- LuSi/ZnO (10-10) interface: ML-r2SCAN meta-GGA interface energy -3.30 J/m²
- Ru<sub>2</sub>GeSi [P4/mmm, tetragonal]: ML-r2SCAN meta-GGA shear modulus 87 GPa
- C14H9FN2O2 [P21]: ML-r²SCAN+rVV10 mean electron mass 7.1 m_e
- ScIr on O-terminated diamond(001): ML-r2SCAN meta-GGA interface energy -5.64 J/m²
- Si–Na–O glass (30.6 at.% Si, 5.4 at.% Na and 64 at.% O): ML-r²SCAN+rVV10 (remark: a learned potential made the glass) density 2.27 g/cm³
- Ag<sub>3</sub>Li<sub>2</sub>Cs<sub>10</sub>P<sub>5</sub>S<sub>20</sub> [P-1, triclinic], at 300 K: ML-r²SCAN+rVV10 isotopically pure lattice thermal conductivity 0.321 W/(m K)
- Gd<sub>3</sub>NbO<sub>7</sub> (010) [Cmcm]/MgGeAs<sub>2</sub> (110) [I-42d] interface: ML-r²SCAN+rVV10 (remark: this method failed a lab check) work of separation 1.10 J/m²
- VAgOF<sub>4</sub> [P2<sub>1</sub>/c, monoclinic]: ML-r²SCAN+rVV10 shear modulus 10.7 GPa
- CuNi<sub>12</sub>Sb<sub>3</sub> [P4/mmm, tetragonal]: ML-r2SCAN meta-GGA energy of formation -0.06 eV/atom
- (01-13) SnAlN surface [P3m1, trigonal]: an ML model of the study of adsorption in HSE06+D4 (starting from r²SCAN's structures) adsorption energy of H by HSE06+D4 -0.63 eV
- Mg<sub>4</sub>CsP<sub>3</sub> [P4/mmm, tetragonal]: ML-r²SCAN+rVV10 hole mass 1.14 m_e
- Ga<sub>4</sub>IrZn<sub>3</sub>Ba<sub>2</sub> [P-4m2, tetragonal]: ML-r2SCAN meta-GGA plasma frequency 4.15 eV
- MnCoAs4Rh2 [P2/m]: ML-r2SCAN meta-GGA energy of formation -0.37 eV/atom
- MoW<sub>3</sub>Se<sub>4</sub>O<sub>4</sub> [P3m1, trigonal]: ML-r²SCAN+rVV10 (remark: without LO-TO splitting) top optical phonon 628 cm-1
- Na<sub>4</sub>GeO<sub>4</sub> [P-1, triclinic], Sb<sub>Ge</sub>: ML-DD-RSH-CAM (remark: further charges may be stable) transition level above valence band (+1/0) 5.33 eV
- Hf<sub>5</sub>Si<sub>3</sub>/Si (111) interface, with C segregated at the interface: ML-r²SCAN with HSE06 band edges (remark: this method failed a lab check) electron barrier 0.47 eV